Neural-network predictions:

crystal  space group  case  method  remark  result
cubic Th₃Cd₃Ni₁₂Pt  F-43m, no. 216  -  ML-DFT-r2SCAN  -  modulus of elasticity in shear 60 GPa
(110) cubic Ni₂TaLa surface  Fm-3m, no. 225  -  ML-DFT-r2SCAN  -  γ_surf 1.02 J/m²
H impurity in Cu at T = 750 K  -  -  ML-DFT-r2SCAN  -  grain-boundary segregation free energy ΔG_seg -0.20 eV
orthorhombic ScFe₃Rh₄O₁₂  Pbca, no. 61  -  ML-DFT-r2SCAN  -  bulk modulus 226 GPa
a-In₃₂Te₃₆S₂₃Ag₉  -  -  ML-r2SCAN+rVV10  a learned potential made the glass  E-modulus 32.2 GPa
SrSn(010)/AlN(0001)A, lattice match 3  -  -  ML-r2SCAN+rVV10 with HSE06 band edges  this method failed a lab check  Ec − EF at the interface 2.43 eV
junction between GaAsP (68.75% P) and AlAsP (50% P), strained to Al₀.₀₆₂₅Ga₀.₉₃₇₅As (001)  -  -  ML-HSE06+SOC  this method failed a lab check  conduction-band edge of AlAs₀.₅P₀.₅ above that of GaAs₀.₃₁₂₅P₀.₆₈₇₅ -0.31 eV
(10-13) hexagonal YBi₇Se₂₀ surface  P6₃/mmc, no. 194  -  ML-r2SCAN+rVV10  -  γ_surf 0.38 J/m²
Ta4ZnC2P  P-6m2  -  ML-DFT-r2SCAN  -  mean linear CTE at 300 K 6.4 ppm/°C
(001) monoclinic RhGeAs surface  P2₁/c, no. 14  -  ML-DFT-r2SCAN  -  work function φ 4.76 eV
Ta2MoGa  P4/mmm  (100) surface  ML-DFT-r2SCAN  -  H₂O adsorption energy (r2SCAN) -0.89 eV
tetragonal La₂YSi₂  P4/mbm, no. 127  -  ML-DFT-r2SCAN  -  formation energy per atom -0.75 eV/atom
monoclinic BaUO₂(PO₄)F  P2₁/c, no. 14  -  ML-DFT-r2SCAN  -  bulk modulus 61 GPa
V(100)/CaCd₂As₂(0001), lattice match 2  -  -  ML-r2SCAN+rVV10 with HSE06 band edges  this method failed a lab check  Ec − EF at the interface 0.21 eV
orthorhombic HgY₂O₄  Pnma, no. 62  -  ML-DFT-r2SCAN  -  conduction-band effective mass 0.80 m_0
rhombohedral ordered Ga₀.₅In₀.₅P  R3m, no. 160  Sn(In) center  ML-DD-RSH-CAM  further charges may be stable  E(+1/0) - E_VBM 1.63 eV
junction between AlSb and GaAsSb (56.25% Sb), strained to GaSb (001)  -  -  ML-HSE06+SOC  this method failed a lab check  valence-band edge of AlSb above that of GaAs₀.₄₃₇₅Sb₀.₅₆₂₅ -0.35 eV
(201) tetragonal Y₂CrAgC surface  P4/mmm, no. 123  -  ML-DFT-r2SCAN  -  ΔE_N* (r2SCAN) -2.05 eV
a-Ge₄₄Ga₄Te₃₄Se₁₈  -  -  ML-DFT-HSE06  a learned potential made the glass  predicted gap without tail states 1.42 eV
C12H16N4O6S  P21  -  ML-r2SCAN+rVV10  -  conduction-band effective mass 9.1 m_0
(101) monoclinic CaYAgSe₃ surface  P2₁/m, no. 11  -  ML-r2SCAN+rVV10  -  γ_surf 0.64 J/m²
Im-3m Mo(100) on Cmcm BaNiOS(010)  -  -  ML-r2SCAN+rVV10 with HSE06 band edges  this method failed a lab check  Ec − EF at the interface 0.46 eV
Ti3Sn2S8  C2/m  (201) surface, from the bulk band edges  ML-DFT-r2SCAN  -  E_vac − E_VBM 5.27 eV
orthorhombic Li₁₁Ti₂₄N₃₆  Pmmm, no. 47  -  ML-DFT-r2SCAN  -  formation energy per atom -1.60 eV/atom